glassy Ge0.09Sb0.21Se0.7 by ML-r²SCAN+rVV10 (remark: a learned potential made the glass) => mass density 4.77 g/cm3
amorphous B53Al47 oxynitride with 23% N by ML-r²SCAN+rVV10 (remark: a learned potential made the glass) => mass density 2.55 g/cm3
glassy Zr0.64Ba0.29In0.07O1.68 by ML-r²SCAN+rVV10 (remark: a learned potential made the glass) => mass density 5.39 g/cm3
amorphous Al50C30B20 oxynitride with 50% N by ML-r²SCAN+rVV10 (remark: a learned potential made the glass) => mass density 3.09 g/cm3
glassy P0.45Te0.55 by ML-r²SCAN+rVV10 (remark: a learned potential made the glass) => mass density 4.76 g/cm3
glassy Al0.67Li0.27Si0.06O1.26 by ML-r²SCAN+rVV10 (remark: a learned potential made the glass) => mass density 2.76 g/cm3
glassy silicon magnesium oxynitride (Mg/(Si+Mg) = 0.19, N/(N+O) = 0.17) by ML-r²SCAN+rVV10 (remark: a learned potential made the glass) => mass density 2.56 g/cm3
melt-quenched amorphous Zr0.8Mo0.13Zn0.07 by ML-r²SCAN (remark: a learned potential made the glass) => mass density 6.92 g/cm3
glassy Hf0.53Ti0.24Te0.23O2 by ML-r²SCAN+rVV10 (remark: a learned potential made the glass) => mass density 7.10 g/cm3
glassy Zr0.53Hf0.22Pb0.13Sn0.12O1.87 by ML-r²SCAN+rVV10 (remark: a learned potential made the glass) => mass density 6.87 g/cm3
amorphous Si80Y20 oxide by ML-r²SCAN+rVV10 (remark: a learned potential made the glass) => mass density 2.85 g/cm3
glassy aluminum titanium oxynitride (Ti/(Al+Ti) = 0.27, N/(N+O) = 0.3) by ML-r²SCAN+rVV10 (remark: a learned potential made the glass) => mass density 3.43 g/cm3
glassy Ge0.35Te0.22Se0.43 by ML-r²SCAN+rVV10 (remark: a learned potential made the glass) => mass density 4.69 g/cm3
glassy aluminum silicon oxynitride (Si/(Al+Si) = 0.37, N/(N+O) = 0.45) by ML-r²SCAN+rVV10 (remark: a learned potential made the glass) => mass density 3.01 g/cm3
glassy Bi0.7Ti0.3O1.65 by ML-r²SCAN+rVV10 (remark: a learned potential made the glass) => mass density 7.56 g/cm3
glassy In0.54Te0.46 by ML-r²SCAN+rVV10 (remark: a learned potential made the glass) => mass density 6.00 g/cm3
amorphous Ge75Li25 oxide by ML-r²SCAN+rVV10 (remark: a learned potential made the glass) => mass density 3.90 g/cm3
glassy Sn0.78Zn0.22Ox by ML-r²SCAN+rVV10 (remark: a learned potential made the glass) => mass density 6.44 g/cm3
amorphous Zr64Co20La16 by ML-r²SCAN (remark: a learned potential made the glass) => mass density 6.79 g/cm3
glassy B0.38Hf0.32Nb0.16Ge0.14O1.89 by ML-r²SCAN+rVV10 (remark: a learned potential made the glass) => mass density 5.15 g/cm3
glassy silicon boron lanthanum aluminum oxynitride (B/(Si+B+La+Al) = 0.23, La/(Si+B+La+Al) = 0.22, Al/(Si+B+La+Al) = 0.15, N/(N+O) = 0.74) by ML-r²SCAN+rVV10 (remark: a learned potential made the glass) => mass density 3.90 g/cm3
glassy Sn0.85Ge0.15O2 by ML-r²SCAN+rVV10 (remark: a learned potential made the glass) => mass density 6.26 g/cm3
glassy Sn0.08Se0.45S0.47 by ML-r²SCAN+rVV10 (remark: a learned potential made the glass) => mass density 3.37 g/cm3
amorphous Co34Al32Si29La5 oxide by ML-r²SCAN+rVV10 (remark: a learned potential made the glass) => mass density 3.63 g/cm3